Machine-learning estimates, not calculations

Formula & Method & Remark & Work of separation [J/m²] \\
\hline
cubic TaN(100) on top of tetragonal FePt(001) & ML-r2SCAN+rVV10 & - & 3.52 \\
rhombohedral Bi$_{3}$Se$_{4}$(0001) on top of B2 TlCl(100) & ML-r2SCAN+rVV10 & this method failed a lab check: work of separation & 0.2 \\
P-6m2 MoC(10-10) on P63/m Nb3S4(10-10) & ML-r2SCAN+rVV10 & - & 2.21 \\
cubic BaF$_{2}$(111) on top of hexagonal CdS(0001)A & ML-r2SCAN+rVV10 & - & 0.54 \\
cubic RuAl(111) on top of hexagonal BN(0001) & ML-r2SCAN+rVV10 & this method failed a lab check: work of separation & 0.86 \\
cubic Fe(110) on top of tetragonal Tb$_{2}$O$_{2}$Te(102) & ML-r2SCAN+rVV10 & this method failed a lab check: work of separation & 1.62 \\
Cmcm HfSi2(001) on R-3m BaTiF6(10-10) & ML-r2SCAN+rVV10 & this method failed a lab check: work of separation & 0.68 \\
B1 TbTe(100) on top of 3C-Ag(100) & ML-r2SCAN+rVV10 & - & 1.25 \\
Pm-3m MgAu(100) on Pm-3m MgAg(100) & ML-r2SCAN+rVV10 & - & 2.85 \\
tetragonal Ga$_{2}$AsP(112) [zincblende (110)] on top of bixbyite-type Pr$_{2}$O$_{3}$(110) & ML-r2SCAN+rVV10 & - & 1.53 \\
Pm-3n Mo3Si(111) on P-3m1 Li2CeP2(0001) & ML-r2SCAN+rVV10 & this method failed a lab check: work of separation & 2.36 \\
cubic Cu$_{3}$Au(111) on top of cubic TbNiSb(100) & ML-r2SCAN+rVV10 & this method failed a lab check: work of separation & 2.17 \\
R-3m HgIn(11-20) on R-3m TlSbTe2(0001) & ML-r2SCAN+rVV10 & this method failed a lab check: work of separation & 0.57 \\
R-3m Sb(0001) on Immm Nb3B4(001) & ML-r2SCAN+rVV10 & - & 2.37 \\
anti-ThCr2Si2-type La$_{2}$BiO$_{2}$(103) on top of tetragonal La$_{2}$O$_{2}$Te(103) & ML-r2SCAN+rVV10 & this method failed a lab check: work of separation & 1.6 \\
Cr(110) bonded to Si$_{3}$N$_{4}$(0001) (α-silicon nitride type) & ML-r2SCAN+rVV10 & this method failed its lab check & 3.16 \\
P63/mcm Zr5Si3(10-10) on Pnma SrHfO3(010) & ML-r2SCAN+rVV10 & this method failed a lab check: work of separation & 1.91 \\
F-43m InAs(110) on Fd-3m Mg2GeO4(110) & ML-r2SCAN+rVV10 & - & 1.47 \\
Pm-3m YPt3(111) on C2/c CaGa4O7(110) & ML-r2SCAN+rVV10 & this method failed a lab check: work of separation & 2.03 \\
CsCl-type YAg(111) on top of cubic La(111) & ML-r2SCAN+rVV10 & - & 1.93 \\
face-centered cubic Pt(110) on top of hexagonal PbI$_{2}$(0001) & ML-r2SCAN+rVV10 & this method failed a lab check: work of separation & 0.85 \\
Fm-3m Pt(111) on R-3c FeBO3(10-14) & ML-r2SCAN+rVV10 & this method failed a lab check: work of separation & 1.08 \\
trigonal Ta$_{2}$C(10-10) on top of ε-Cu$_{15}$Si$_{4}$(100) & ML-r2SCAN+rVV10 & - & 4.59 \\
tetragonal Pt$_{2}$Si(100) on top of tetragonal PtS(110) & ML-r2SCAN+rVV10 & this method failed a lab check: work of separation & 1.86 \\
orthorhombic Ir$_{2}$Si(010) on top of rhombohedral Ti$_{5}$Al$_{2}$C$_{3}$(0001) & ML-r2SCAN+rVV10 & - & 5.68 \\
Pnma Ni2Si(100) on Fm-3m Ac(100) & ML-r2SCAN+rVV10 & - & 3.04 \\
hexagonal La(0001) on top of cubic AlP(111)A & ML-r2SCAN+rVV10 & this method failed a lab check: work of separation & 2.06 \\
cubic TmAu(111) on top of cubic LaPd$_{3}$(100) & ML-r2SCAN+rVV10 & - & 3.35 \\
RuAl(110) bonded to rutile-type OsO$_{2}$(101) & ML-r2SCAN+rVV10 & this method has passed no lab check, and failed one on pairs that react & 3.21 \\
tetragonal TiH$_{2}$(112) on top of hexagonal TaB$_{2}$(10-11) & ML-r2SCAN+rVV10 & - & 2.48 \\
cubic TaC(100) on top of cubic TiW(100) [bcc (100)] & ML-r2SCAN+rVV10 & - & 5.2 \\
tetragonal FePt(001) on top of tetragonal BaWO$_{4}$(112) & ML-r2SCAN+rVV10 & this method failed a lab check: work of separation & 0.99 \\